# Surrogate-model predictions for possibly hypothetical materials (not simulated directly)

With ML-DFT (r2SCAN), we obtain for SrRe2 [P3m1] a single-crystal elastic constant C13 of 45 GPa.

With ML-DFT (r2SCAN), we obtain for Co1 Fe3 S11 Ti2 W2 [Imm2] a single-crystal elastic constant C13 of 48 GPa.

Calculations on Mg2CaSn4 [R-3m] with ML-DFT (r2SCAN) yield a single-crystal elastic constant C13 of 26 GPa.

With ML-r2SCAN+rVV10, we obtain for C10H18CoN2O8 [P2_1/c] a single-crystal elastic constant C13 of 16 GPa.

With ML-DFT (r2SCAN), we obtain for Ba1 Bi3 Pd5 [Cmcm] a single-crystal elastic constant C13 of 72 GPa.

Calculations on Ga1 Ir4 Ni5 [P4/mmm] with ML-DFT (r2SCAN) yield a single-crystal elastic constant C13 of 206 GPa.

With ML-r2SCAN+U, we obtain for Cu1 Eu2 O14 S2 Te2 [P-42m] a single-crystal elastic constant C13 of 37 GPa.

Calculations on Co1 O4 V1 [Pnma] with ML-r2SCAN+U yield a single-crystal elastic constant C13 of 64 GPa.